Machine-learning estimates, not calculations

cubic Ta(100)/rhombohedral TeO₃(112̄0) by estimated r²SCAN+rVV10 (remark: this method failed a lab check: work of separation) => ideal work of separation (W_sep) 6.4 J/m2
P-62m TaN(10-11) on P6/mmm TiB2(10-12) by estimated r²SCAN+rVV10 => ideal work of separation (W_sep) 3.4 J/m2
cubic ScPt₃(100)/cubic CdTe(100) by estimated r²SCAN+rVV10 (remark: this method failed a lab check: work of separation) => ideal work of separation (W_sep) 2 J/m2
Pnma Sb2Se3(100) on P63/mmc CuScO2(11-20) by estimated r²SCAN+rVV10 => ideal work of separation (W_sep) 0.4 J/m2
TiN(001) on Nb-ended Nb2AlC(0001) (211 MAX structure) by estimated r²SCAN+rVV10 (remark: this method has passed no lab check, and failed one on pairs that react) => separation work 3 J/m2
hexagonal LiPd(0001)/cubic TmIn₃(110) by estimated r²SCAN+rVV10 => ideal work of separation (W_sep) 2.5 J/m2
orthorhombic PtSi(011)/tetragonal Ti₅Te₄(110) by estimated r²SCAN+rVV10 => ideal work of separation (W_sep) 1.1 J/m2
cubic PrMg(100)/hexagonal Ti(101̄1) by estimated r²SCAN+rVV10 => ideal work of separation (W_sep) 2.6 J/m2
monoclinic Nb₂O₅(100)/orthorhombic Zn₂PN₃(100) by estimated r²SCAN+rVV10 => ideal work of separation (W_sep) 1.7 J/m2
Fm-3m ZrB12(100) on Cmcm YGe(001) by estimated r²SCAN+rVV10 => ideal work of separation (W_sep) 2.5 J/m2
CaMoO₄(112) (scheelite type)–La(001) interface by estimated r²SCAN+rVV10 (remark: this method failed a lab check: a work of adhesion's change between two substrates) => separation work 1.7 J/m2
hexagonal Pr(0001)/trigonal Ag₂F(011̄1) by estimated r²SCAN+rVV10 => ideal work of separation (W_sep) 2.8 J/m2
orthorhombic Ca₃Ti₂O₇(100)/tetragonal InGaP₂(100) [zincblende (110)] by estimated r²SCAN+rVV10 => ideal work of separation (W_sep) 0.8 J/m2
Pm-3m LaPd3(111) on P63/mmc Nb2AlC(0001) by estimated r²SCAN+rVV10 => ideal work of separation (W_sep) 3.8 J/m2
orthorhombic Rh₂S₃(010)/orthorhombic SrN₆(011) by estimated r²SCAN+rVV10 => ideal work of separation (W_sep) 0.7 J/m2
Bi(0001) on NiGe(111) (MnP structure) by estimated r²SCAN+rVV10 (remark: this method has passed no lab check, and failed one on pairs that react) => separation work 0.9 J/m2
Fm-3m Cu(100) on Pnma Ni3B(011) by estimated r²SCAN+rVV10 => ideal work of separation (W_sep) 3.6 J/m2
orthorhombic ZrGe₂(001)/tetragonal Nb₃Si₂(100) by estimated r²SCAN+rVV10 => ideal work of separation (W_sep) 3.1 J/m2
tetragonal V₃S(101)/cubic Fe₄N(111) by estimated r²SCAN+rVV10 => ideal work of separation (W_sep) 4.2 J/m2
tetragonal Sn(110)/hexagonal WC(112̄0) by estimated r²SCAN+rVV10 => ideal work of separation (W_sep) 2.7 J/m2
Ru(0001) on Ti-ended CaTiO3(010) (orthorhombic perovskite structure) by estimated r²SCAN+rVV10 (remark: this method failed a lab check: a work of adhesion's change between two substrates) => separation work 1.8 J/m2
Al-ended Nb₂AlC(0001) (211 MAX type)–Pb(111) interface by estimated r²SCAN+rVV10 (remark: this method has passed no lab check, and failed one on pairs that react) => separation work 1.6 J/m2
trigonal Sc₂C(011̄1)/hexagonal LiPd(0001) by estimated r²SCAN+rVV10 => ideal work of separation (W_sep) 2.9 J/m2
R-3m PtCoO2(0001) on R-3 YI3(0001) by estimated r²SCAN+rVV10 (remark: this method failed a lab check: work of separation) => ideal work of separation (W_sep) 1.3 J/m2
tetragonal Hf₂Si(001)/rhombohedral MgAl₂Se₄(0001) by estimated r²SCAN+rVV10 (remark: this method failed a lab check: work of separation) => ideal work of separation (W_sep) 0.9 J/m2
cubic ZrN(100)/cubic C(100) by estimated r²SCAN+rVV10 (remark: this method failed a lab check: work of separation) => ideal work of separation (W_sep) 3.1 J/m2
hexagonal Ti₂AlN(0001)/orthorhombic BaCO₃(100) by estimated r²SCAN+rVV10 (remark: this method failed a lab check: work of separation) => ideal work of separation (W_sep) 1.4 J/m2
Pm-3m SrZrO3(100) on Fd-3m ZnCr2O4(100) by estimated r²SCAN+rVV10 => ideal work of separation (W_sep) 2.2 J/m2
tetragonal RuO₂(110)/cubic Pd₁₃Te₃(100) by estimated r²SCAN+rVV10 => ideal work of separation (W_sep) 2 J/m2
rhombohedral Sb₂Te₂Se(0001)/cubic ZrCoBi(110) by estimated r²SCAN+rVV10 => ideal work of separation (W_sep) 0.9 J/m2
orthorhombic ZrSi₂(010)/orthorhombic Ru₂Si(010) by estimated r²SCAN+rVV10 => ideal work of separation (W_sep) 4.5 J/m2
Ir(111) on PdSi(111) (MnP structure) by estimated r²SCAN+rVV10 (remark: this method has passed no lab check, and failed one on pairs that react) => separation work 3.7 J/m2